Surrogate-model predictions

| Formula | Theory | Work of separation [J/m2] |
|---|---|---|
| P6/mmm AlB2(0001) on Fm-3m NiSi2(111) | ML-r²SCAN+rVV10 | 1.7 |